Neural-network predictions for possibly hypothetical materials.

formula, symmetry, system, theory, remark, result
Nb2AlC(0001) (P6_3/mmc)/WSe2(0001) (P6_3/mmc) interface, -, -, ML-r2SCAN+rVV10, this method failed a lab check, interface separation energy 1.6 J m-2
ordered Zn1.5Hg1.5BiSeI4, "I-4m2, tetragonal", -, ML-r2SCAN, -, formation energy from the elements -0.5 eV atom⁻¹
Ni2B on Ge(110), -, -, ML-r2SCAN, -, γ_int 1.0 J m-2
GaAs3O9, "C2, monoclinic", -, ML-r2SCAN, -, G 36 GPa
EuY2Si2GeB3O15, Pmma, -, ML-r2SCAN, -, ε(0) 11
Fe3AlTe2Se4, "C2, monoclinic", "interstitial tellurium (Te(i)) diffusion, ion charge: 2, path: the easiest", ML-HSE06 on a learned potential's paths, -, barrier height for migration 0.5 eV
SnI2, "P-3m1, trigonal", (0001) face, ML-r2SCAN+rVV10, -, specific surface energy 0.1 J m-2
RuO2(110)–Ag(111) interface, -, -, ML-r2SCAN+rVV10, this method failed a lab check, work of interfacial separation per unit area 1.5 J m-2
Pb0.5Ba0.5TiO3/PbSn0.5Hf0.5O3 interface (substrate: PrScO3(001)), -, -, an ML model of a dielectric-dependent hybrid + spin-orbit coupling, this method failed a lab check, valence band offset (Ba0.5Pb0.5TiO3 relative to PbHf0.5Sn0.5O3) 0.1 eV
Bi2InAu3, "R-3m, rhombohedral", "neutral gold vacancy defect (Vac(Au)), Au-rich regime", ML-r2SCAN, -, formation enthalpy 0.4 eV
Cr2CaBa2F14, "P2/c, monoclinic", -, ML-HSE06, -, high-frequency relative permittivity 2.5
Pt2Fe2Zn4Mg3Hf2, "R-3m, rhombohedral", -, ML-r2SCAN, -, intraband plasma frequency 2.4 eV